| Crystal | Method | Result |
|---|---|---|
| Fdd2 Au2O3(010) on Fd-3m C(111) | ML-r²SCAN+rVV10 with HSE06 band edges | conduction band offset (Au₂O₃ relative to C) -2.4 eV |
| SrS₂(100) [I4/mcm] with a SiB₃(100) [Imma] overlayer, fit 2 | ML-r²SCAN+rVV10 with HSE06 band edges | conduction band offset (SiB₃ relative to SrS₂) -0.7 eV |
| CdSnP₂(110) [I-42d] with a ZnS(110) [F-43m] overlayer, fit 3 | ML-r²SCAN+rVV10 with HSE06 band edges | conduction band offset (ZnS relative to CdSnP₂) 1.2 eV |
| MgF₂(100) [P4₂/mnm] with an InSe(0001) [P6₃/mmc] overlayer | ML-r²SCAN+rVV10 with HSE06 band edges | conduction band offset (InSe relative to MgF₂) -2.7 eV |
| Ba₂Bi₂O₅(100) [P2₁/c] with a BaZnOS(010) [Cmcm] overlayer | ML-r²SCAN+rVV10 with HSE06 band edges | conduction band offset (BaZnOS relative to Ba₂Bi₂O₅) 0.7 eV |
| I-42d CdSnAs2(100) on P213 FeSi(110) | ML-r²SCAN+rVV10 with HSE06 band edges | conduction band offset (CdSnAs₂ relative to FeSi) -1.1 eV |
| BaTiO₃(100) [Amm2] with a Cs₂O(10-14) [R-3m] overlayer | ML-r²SCAN+rVV10 with HSE06 band edges | conduction band offset (Cs₂O relative to BaTiO₃) 0.2 eV |
| P42/mnm MgTa2O6(100) on I41/amd ZrSiO4(110) | ML-r²SCAN+rVV10 with HSE06 band edges | conduction band offset (MgTa₂O₆ relative to ZrSiO₄) -1.6 eV |
| MgO(100) [Fm-3m] with a KMgF₃(110) [Pm-3m] overlayer, fit 2 | ML-r²SCAN+rVV10 with HSE06 band edges | conduction band offset (KMgF₃ relative to MgO) -1.2 eV |
| TiO₂(100) [P4₂/mnm] with an InP(111)B [F-43m] overlayer | ML-r²SCAN+rVV10 with HSE06 band edges | conduction band offset (InP relative to TiO₂) 0.5 eV |
| CaI₂(0001) [P-3m1] with a Si(100) [Fd-3m] overlayer | ML-r²SCAN+rVV10 with HSE06 band edges | conduction band offset (Si relative to CaI₂) -1.2 eV |
| SrCu₂O₂(100) [I4₁/amd] with a CaZrO₃(100) [Pnma] overlayer | ML-r²SCAN+rVV10 with HSE06 band edges | conduction band offset (CaZrO₃ relative to SrCu₂O₂) 0.5 eV |